# Values estimated by a neural network (not first-principles results)

We ran ML-DFT (r2SCAN) on PdGe on GaSb(001) and found that its specific interfacial energy is 0.5 J/m^2.

We ran ML-r²SCAN+rVV10 on amorphous 49P$_{2}$O$_{5}$–41Ta$_{2}$O$_{5}$–10Al$_{2}$O$_{3}$ (mol%) (remark: a learned potential made the glass) and found that its gravimetric density is 4.6 g cm⁻³.

When the (111) surface of Ca2Mn2V3P2N4 (space group P-43m) is calculated with ML-DFT (r2SCAN), the E$_{vac}$ − E$_{F}$ is 3.5 eV.

When a potassium vacancy in BaK$_{2}$SiTe$_{4}$ (space group I$\bar{4}$2m, No. 121) (under the most favorable growth conditions for the defect) is calculated with ML-r²SCAN+rVV10 with HSE06 band edges (remark: further charges may be stable), the defect formation enthalpy with the Fermi energy at midgap is 0.3 eV.

When GaBaAsO (space group P6$_{3}$mc, No. 186) is calculated with ML-DFT (r2SCAN), the B$_{0}$ is 58 GPa.

When the SiGe(110) (F$\bar{4}$3m)/Ga$_{4}$GeO$_{8}$(001) (C2/m) heterojunction is calculated with ML-r²SCAN+rVV10 with HSE06 band edges, the band offset VBM(SiGe) − VBM(Ga$_{4}$GeO$_{8}$) is 3.6 eV.

We ran ML-DFT (r2SCAN) on a-Al$_{25}$Te$_{53}$Se$_{22}$ (remark: a learned potential made the glass) and found that its low-frequency dielectric constant is 17.

When the Sr$_{4}$MgO$_{5}$ (001) surface (space group I4/m, No. 87) is calculated with ML-DFT (r2SCAN), the valence band maximum below the vacuum level is 3.7 eV.

We ran ML-r²SCAN+rVV10 on Pb$_{2}$SnK$_{2}$Fr$_{4}$Br$_{12}$ (space group P$\bar{1}$, No. 2) and found that its CBM effective mass is 0.5 m_e.

When ZrLiSi$_{2}$O$_{6}$ (space group P2$_{1}$/c, No. 14) is calculated with ML-r²SCAN+U, the hole effective mass m$_{p}$* is 9 m_e.

We ran an ML model of the study of adsorption in HSE06+D4 (starting from r²SCAN's structures) on the Zn$_{2}$PdAc (131) surface (space group Cmcm, No. 63) and found that its adsorption energy E$_{ads}$ of HCOO calculated using HSE06 with the D4 dispersion correction is -3.2 eV.

When In-doped Ru at 800 K is calculated with ML-DFT (r2SCAN), the segregation free energy at grain boundaries (ΔF$_{seg}$) is -0.7 eV.

We ran ML-r²SCAN with HSE06 band edges on substitutional magnesium on the bismuth site in Bi$_{2}$PdRuHf$_{2}$ (space group I$\bar{4}$2d, No. 122) (under the most favorable growth conditions for the defect) (remark: further charges may be stable) and found that its defect formation enthalpy with the Fermi energy at midgap is 1.9 eV.

When La2YAl2ZnCo2Ir (space group Pnma) is calculated with ML-DFT (r2SCAN), the resistivity ρ at 300 K is 108 uOhm cm.

We ran ML-DFT (r2SCAN) on Lu$_{2}$BaS$_{4}$ (space group Cmcm, No. 63) and found that its CBM effective mass is 0.5 m_e.

We ran ML-DFT (r2SCAN) on Cu$_{4}$Co$_{3}$Sr$_{2}$Ba$_{2}$Rb$_{2}$S$_{10}$ (space group P$\bar{1}$, No. 2) and found that its hole effective mass m$_{p}$* is 3 m_e.

When K(110) on ZrO$_{2}$(210) (polar orthorhombic hafnia structure) is calculated with ML-r²SCAN+rVV10 (remark: this method failed a lab check), the work of interfacial separation per unit area is 0.7 J/m^2.

When the Be$_{3}$PtHf$_{2}$ (10$\bar{1}$0) surface (space group P6$_{3}$/mmc, No. 194) is calculated with ML-DFT (r2SCAN), the specific surface energy is 2.1 J/m^2.

When CuSnO3 (space group R-3c) is calculated with ML-DFT (r2SCAN), the predicted bandgap is 0.7 eV.

When CoBa$_{3}$F$_{11}$ (space group C2/c, No. 15) is calculated with ML-DFT (r2SCAN), the CBM effective mass is 13 m_e.

When the Co–Ta antisite pair in Ru$_{2}$Co$_{3}$Fe$_{13}$Ta$_{15}$Sc$_{3}$ (space group P$\bar{6}$m2, No. 187) (charge: 0) is calculated with ML-DFT (r2SCAN), the formation energy of a close antisite pair is 0.4 eV.

We ran ML-r²SCAN with HSE06 band edges on In on Ge's site in CdZnGe2P4 (space group I-4) (remark: further charges may be stable) and found that its (−1/0) charge transition level above the VBM is 0.0 eV.

We ran ML-DFT (r2SCAN) on PdNiSc$_{2}$C (space group P4/mmm, No. 123) and found that its ħω_p is 4.0 eV.

We ran ML-r²SCAN+rVV10 with HSE06 band edges on Sn(100) on C(110) (diamond structure) and found that its electron injection barrier is 4.1 eV.

We ran ML-DFT (r2SCAN) on the (010) surface of ScRh16Au7 (space group Cm) and found that its specific surface energy is 1.7 J/m^2.

When TiC on AlP(001) is calculated with ML-DFT (r2SCAN), the specific interfacial energy is 0.8 J/m^2.

When amorphous La61P25Ti14 oxide is calculated with ML-r²SCAN+rVV10 (remark: a learned potential made the glass), the elastic modulus (E) is 73 GPa.

When ZnHg$_{3}$Se$_{4}$ (space group I$\bar{4}$2m, No. 121) is calculated with ML-DFT (r2SCAN), the modulus of rigidity (G) is 17 GPa.

When TaUK$_{2}$O$_{6}$ (space group Cmmm, No. 65) is calculated with ML-r²SCAN+U, the E$_{f}$ is -3.1 eV per atom.

We ran ML-r²SCAN+rVV10 with HSE06 band edges on substitutional iodine on the selenium site in lanthanum diselenide (space group P2$_{1}$/c, No. 14) (under the most favorable growth conditions for the defect) (remark: further charges may be stable) and found that its defect formation enthalpy with the Fermi energy at midgap is 1.5 eV.

We ran ML-DFT (r2SCAN) on Zn$_{7}$TlAl$_{3}$LaSr$_{4}$ (space group P$\bar{6}$m2, No. 187) and found that its ħω_p is 3.2 eV.

We ran ML-DFT (r2SCAN) on the CoYLa (20$\bar{1}$) surface (space group Cm, No. 8) and found that its E$_{vac}$ − E$_{F}$ is 2.8 eV.